ML-r2SCAN gives ordered Rb1.5Na0.5PO3F(0001) [P-3m1] (from the bulk band edges) an ionization potential (IP) of 5.07 eV.

ML-r2SCAN predicts that Sc4Ta22Cu3S39 [Cm] has an elastic shear modulus of 55 GPa.